A fitted model's guesses for possibly hypothetical materials

We ran ML-r²SCAN+rVV10 on a Sn(100)/CaGeN₂(110) junction and found that its shortest interatomic distance across the interface is 2.14 Å.

We ran ML-r²SCAN+rVV10 on a PdSe₂(001)/BAs(110) junction and found that its shortest interatomic distance across the interface is 2.11 Å.

When I4/mcm Fe2B(001) on Fd-3m Si(111) is calculated with ML-r²SCAN+rVV10, the shortest interatomic distance across the interface is 2.10 Å.

We ran ML-r²SCAN+rVV10 on a NbGa₃(001)/Cu(110) junction, fit 2 and found that its shortest interatomic distance across the interface is 2.40 Å.

When a MgCu₂(100)/trigonal La₂O₃(0001) junction, fit 2 is calculated with ML-r²SCAN+rVV10, the shortest interatomic distance across the interface is 1.97 Å.

We ran ML-r²SCAN+rVV10 on Pnma TcP3(100) on P-421m BaSe3(100) and found that its shortest interatomic distance across the interface is 2.31 Å.

We ran ML-r²SCAN+rVV10 on a TeO₂(110)/CaF₂(111) junction, fit 2 and found that its shortest interatomic distance across the interface is 2.44 Å.

We ran ML-r²SCAN+rVV10 on Imma Zn2SnO4(010) [spinel (110)] on R-3m RbLaSe2(10-14) and found that its shortest interatomic distance across the interface is 2.30 Å.

We ran ML-r²SCAN+rVV10 on a Ta₄AlC₃(0001)/SiC(111)B [F4̄3m] junction and found that its shortest interatomic distance across the interface is 2.19 Å.

We ran ML-r²SCAN+rVV10 on Cmcm ZrSi2(001) on P4/mmm MnAl(001) and found that its shortest interatomic distance across the interface is 2.39 Å.

We ran ML-r²SCAN+rVV10 on a ZnGeO₃(0001)/MgAl₂Se₄(0001) junction and found that its shortest interatomic distance across the interface is 2.84 Å.

When a Ti₆O(101̄0)/rhombohedral CuAlO₂(112̄0) junction is calculated with ML-r²SCAN+rVV10, the shortest interatomic distance across the interface is 1.95 Å.

When P63/mmc Nb4AlC3(0001) on Pnma Zr3N4(101) is calculated with ML-r²SCAN+rVV10, the shortest interatomic distance across the interface is 2.10 Å.

When a Sn(110)/TiSi₂(010) [Cmcm] junction is calculated with ML-r²SCAN+rVV10, the shortest interatomic distance across the interface is 2.75 Å.

We ran ML-r²SCAN+rVV10 on a Ti₂AlC(0001)/BaF₂(110) junction, fit 2 and found that its shortest interatomic distance across the interface is 2.03 Å.

When P42/mnm MoO2(100) on Fm-3m CdI2(110) is calculated with ML-r²SCAN+rVV10, the shortest interatomic distance across the interface is 2.35 Å.

We ran ML-r²SCAN+rVV10 on a ZrMo₂O₈(001)/ZrOS(110) junction and found that its shortest interatomic distance across the interface is 2.13 Å.

When a Ca(111)/SrTa₂O₆(100) junction is calculated with ML-r²SCAN+rVV10, the shortest interatomic distance across the interface is 2.22 Å.

We ran ML-r²SCAN+rVV10 on a Pd₅B₂(100)/ZnAl₂O₄(110) junction and found that its shortest interatomic distance across the interface is 1.72 Å.

We ran ML-r²SCAN+rVV10 on a TmMg(100)/WN(101̄0) junction and found that its shortest interatomic distance across the interface is 2.20 Å.

When a ZnWO₄(010)/Gd₂O₃(110) junction is calculated with ML-r²SCAN+rVV10, the shortest interatomic distance across the interface is 1.96 Å.

We ran ML-r²SCAN+rVV10 on a RuB₂(110)/SrRuO₃(010) junction and found that its shortest interatomic distance across the interface is 1.39 Å.

When a MgAs₄(101)/BaGeF₆(101̄0) junction is calculated with ML-r²SCAN+rVV10, the shortest interatomic distance across the interface is 2.04 Å.

When a MnPt(110)/TiO₂(100) [P4₂/mnm] junction is calculated with ML-r²SCAN+rVV10, the shortest interatomic distance across the interface is 1.92 Å.

When a TiTc(100)/SrMnO₃(100) junction is calculated with ML-r²SCAN+rVV10, the shortest interatomic distance across the interface is 1.99 Å.

We ran ML-r²SCAN+rVV10 on a Tb(0001)/NbAu₂(101̄0) junction, fit 4 and found that its shortest interatomic distance across the interface is 2.77 Å.

We ran ML-r²SCAN+rVV10 on a tetragonal HfO₂(101)/SrCaGe(001) junction and found that its shortest interatomic distance across the interface is 2.30 Å.

We ran ML-r²SCAN+rVV10 on a Nb₂O₅(100)/GaAs(110) junction and found that its shortest interatomic distance across the interface is 1.96 Å.

When an AgCu₂PS₄(110)/Cu₂O(110) junction is calculated with ML-r²SCAN+rVV10, the shortest interatomic distance across the interface is 2.05 Å.

When a SrHfO₃(010)/LaAsTe(101) junction is calculated with ML-r²SCAN+rVV10, the shortest interatomic distance across the interface is 2.42 Å.

When an YCuS₂(100)/GaP(100) junction is calculated with ML-r²SCAN+rVV10, the shortest interatomic distance across the interface is 2.35 Å.

When an YPt₃(111)/CaMg₂As₂(0001) junction is calculated with ML-r²SCAN+rVV10, the shortest interatomic distance across the interface is 2.52 Å.